ML-r²SCAN+rVV10 gives bilayer TiOBr (remark: this method failed a lab check) a work of separation of 0.232 J/m².
ML-r²SCAN+rVV10 gives the CaHI homobilayer (remark: this method failed a lab check) a work of separation of 0.229 J/m².
ML-r²SCAN+rVV10 gives the Lu2Te3 homobilayer (remark: this method failed a lab check) a work of separation of 0.274 J/m².
ML-r²SCAN+rVV10 predicts that bilayer CrAsS3 (remark: this method failed a lab check) has a work of separation of 0.292 J/m².
ML-r²SCAN+rVV10 predicts that the VS2Cl2 homobilayer (remark: this method failed a lab check) has a work of separation of 0.223 J/m².
ML-r²SCAN+rVV10 predicts that bilayer SnAs2Te4 (remark: this method failed a lab check) has a work of separation of 0.342 J/m².
ML-r²SCAN+rVV10 gives the VRhO4 homobilayer (remark: this method failed a lab check) a work of separation of 0.456 J/m².
ML-r²SCAN+rVV10 predicts that the Al2Se4O11 homobilayer (remark: this method failed a lab check) has a work of separation of 0.384 J/m².